Calculated results with some random noise added

baddeleyite (ZrO2), Si_Zr–C_O pair; approximate HSE; binding energy (positive if they attract) (C_O(+2) + Si_Zr(0) → C_O–Si_Zr(+2)) 3.15 eV
monoclinic Ga2O3, Zn_Ga–Ca_Ga pair; approximate HSE; binding energy (positive if they attract) (Ca_Ga(0) + Zn_Ga(0) → Ca_Ga–Zn_Ga(0)) 0.55 eV
ZrSiO4 (I41/amd), La on Zr's site next to interstitial H; approximate HSE; binding energy (positive if they attract) (La_Zr(-1) + H_i(+1) → La_Zr–H_i(0)) 0.49 eV
α-quartz SiO2, Na_i–Al_Si pair; approximate HSE (remark: the host may rearrange around Al_Si–Na_i(-2); some electrons of Al_Si–Na_i(-2) may be the host's own; the host may rearrange around Na_i(-1)); binding energy (positive if they attract) (Al_Si(-1) + Na_i(-1) → Al_Si–Na_i(-2)) -0.25 eV
hexagonal BN, C_N–B_N pair; approximate HSE; binding energy (positive if they attract) (B_N(0) + C_N(0) → B_N–C_N(0)) 1.32 eV
alpha-Al2O3 (R-3c, no. 167), C_O–C_O pair; approximate HSE (remark: a level of C_O–C_O may be missing); binding energy (positive if they attract) (C_O(-1) + C_O(-1) → C_O–C_O(-2)) 1.3 eV
4H-SiC (P6_3mc, no. 186), Ge_Si–F_C pair; approximate HSE; binding energy (positive if they attract) (F_C(+3) + Ge_Si(0) → F_C–Ge_Si(+3)) 0 eV
GaAs, V_Ga–C_As pair; approximate HSE (remark: C_As–v_Ga(0) can rearrange into a lower defect; the host may rearrange around C_As–v_Ga(0); C_As–v_Ga can rearrange into a lower defect; v_Ga can rearrange into a lower defect); binding energy (positive if they attract) (between neutral defects) -0.01 eV